Approximate values from a learned model for materials that may not exist.

Within ML-r²SCAN+rVV10, amorphous Zr68Na32 oxynitride with 24% N (remark: a learned potential made the glass) is found to have a modulus of elasticity in tension of 103 GPa. melt-quenched amorphous (HfO2)0.844(Ta2O5)0.156 was studied in ML-r²SCAN+rVV10 (remark: a learned potential made the glass), where its modulus of elasticity in tension equals 136 GPa. Within ML-r²SCAN+rVV10, melt-quenched amorphous B35C45N20 (at.%, ρ = 3.587 g/cm³) (remark: a learned potential made the glass) is found to have a modulus of elasticity in tension of 714 GPa. amorphous Ge66H34 at 1.910 g/cm³ was studied in ML-r²SCAN+rVV10 (remark: a learned potential made the glass), where its modulus of elasticity in tension equals 64 GPa.